Machine-learning estimates for real and hypothetical materials (not simulated directly):

TbBi2O4Br [P4/mmm], Se on Br's site
functional: ML-HSE06 hybrid DFT
remark: further charges may be stable; 4f levels left out
(0/-1) defect level above the top of the valence band: 1.0 eV

amorphous Zn53Fe47 oxide
functional: ML-r2SCAN+rVV10
remark: a learned potential made the glass
Young's modulus: 92 GPa

NaW2O5(AsO4) [P212121], Sn_As defect, in the growth that favours it most
functional: ML-r2SCAN with HSE06 band edges
remark: further charges may be stable
defect formation energy with EF halfway between the VBM and CBM: 2.1 eV

(121)-oriented P2Se5 surface [I4/m]
functional: ML-r2SCAN meta-GGA
specific surface energy: 0.1 J/m^2